amorphous TeSe (atomic ratio Te:Se = 9:91) by ML-r2SCAN with HSE06's shift (remark: a learned potential made the glass; this method failed a lab check) → estimated E_Tauc 1.22 eV
amorphous TiSbSeS (atomic ratio Ti:Sb:Se:S = 7:21:39:33) by ML-r2SCAN with HSE06's shift (remark: a learned potential made the glass; this method failed a lab check) → estimated E_Tauc 1.35 eV
amorphous Si15.5La8.1Y7.8P3.9O64.7 by ML-r2SCAN with HSE06's shift (remark: a learned potential made the glass; this method failed a lab check) → estimated E_Tauc 6.47 eV
amorphous B15.3Si15.3Li10.7O58.8 by ML-r2SCAN with HSE06's shift (remark: a learned potential made the glass; this method failed a lab check) → estimated E_Tauc 7.32 eV
amorphous W18La12O65.8N4.2 by ML-r2SCAN with HSE06's shift (remark: a learned potential made the glass; this method failed a lab check) → estimated E_Tauc 4.14 eV
amorphous ZrAsSb (atomic ratio Zr:As:Sb = 51:28:21) by ML-r2SCAN with HSE06's shift (remark: a learned potential made the glass; this method failed a lab check) → estimated E_Tauc 2.27 eV
amorphous Sn53Ge25Ga14Zn8 oxide by ML-r2SCAN with HSE06's shift (remark: a learned potential made the glass; this method failed a lab check) → estimated E_Tauc 2.59 eV
amorphous Hf16.6Y7.6Ti5.5Si4.8O65.4 by ML-r2SCAN with HSE06's shift (remark: a learned potential made the glass; this method failed a lab check) → estimated E_Tauc 4.44 eV
amorphous Hf19Si8Sc4.5Al3.1O65.4 by ML-r2SCAN with HSE06's shift (remark: a learned potential made the glass; this method failed a lab check) → estimated E_Tauc 5.74 eV
amorphous SiSbTeSe (atomic ratio Si:Sb:Te:Se = 30:24:32:14) by ML-r2SCAN with HSE06's shift (remark: a learned potential made the glass; this method failed a lab check) → estimated E_Tauc 0.92 eV
amorphous GeSiSbTe (atomic ratio Ge:Si:Sb:Te = 16:3:28:53) by ML-r2SCAN with HSE06's shift (remark: a learned potential made the glass; this method failed a lab check) → estimated E_Tauc 0.59 eV
amorphous Si58Bi24Ti12Ca6 oxide by ML-r2SCAN with HSE06's shift (remark: a learned potential made the glass; this method failed a lab check) → estimated E_Tauc 4.31 eV